Machine-learning estimates for materials that may not exist (not first-principles results)

Calculations on rhombohedral Ra3Gd2MoO9 (#166) with ML-r²SCAN yield an effective hole mass of 2.35 m_0.